A fitted model's guesses (not calculations).

[ML-r²SCAN+rVV10 with HSE06 band edges] Ba2TeS (R-3m), N on Te's site (remark: further charges may be stable): transition level ε(0/−) measured from the VBM = 1.53 eV
[ML-HSE06 with spin–orbit coupling] junction between In0.125Ga0.875As0.875Sb0.125 and AlGaSb (Al content 56.25%), coherently strained to (001)-oriented GaSb (remark: this method failed a lab check): conduction band lineup (Al0.5625Ga0.4375Sb measured from In0.125Ga0.875As0.875Sb0.125) = 1.20 eV
[ML-DFT (r2SCAN)] cubic Se7AuAl16 (Fm-3m): resistivity ρ at 300 K = 35.2 micro-ohm cm
[ML-DFT (r2SCAN)] orthorhombic La3Ga11 (Immm): Drude plasma frequency = 3.91 eV
[ML-r²SCAN+rVV10] 1L MoSSe (Se side down) in contact with Ni(100): unrelaxed W_sep = 1.45 J/m2
[ML-DFT (r2SCAN)] orthorhombic Mg3Zn (Cmcm), (131) slab: workfunction = 3.82 eV
[ML-DFT (r2SCAN)] V (Im-3m), dilute Ru solute: ΔH_sol (elemental solute reference) = -1.29 eV
[ML-r²SCAN+rVV10] trigonal C12H10CdN6O3 (P-31m), (10-12) slab, from the bulk band edges: valence band maximum below the vacuum level = 6.35 eV